Machine-learning estimates, not calculations

## P63/mmc Tm(10-10) on I41/a SrMoO4(001)
ML-estimated r2SCAN+rVV10 results
remark: this method failed a lab check: work of separation
work of separation: 2.16 J/m²

## Ni₃S₂(101̄1)/Sc₅Ge₃(101̄0)
ML-estimated r2SCAN+rVV10 results
work of separation: 2.91 J/m²

## Rh₂P(100)/Cr(100)
ML-estimated r2SCAN+rVV10 results
work of separation: 4.96 J/m²

## Pnnm CaBr2(010) on P63mc CdS(10-10)
ML-estimated r2SCAN+rVV10 results
work of separation: 0.63 J/m²

## PdGa(100)/PrMg(100)
ML-estimated r2SCAN+rVV10 results
work of separation: 2.51 J/m²

## ThIr₅(101̄0)/Cu₃Al(001)
ML-estimated r2SCAN+rVV10 results
work of separation: 4.28 J/m²

## WO₃(001)/Ba₂OTe(001)
ML-estimated r2SCAN+rVV10 results
work of separation: 0.39 J/m²

## TmIn₃(111)/CaIr₂P₂(0001)
ML-estimated r2SCAN+rVV10 results
remark: this method failed a lab check: work of separation
work of separation: 2.3 J/m²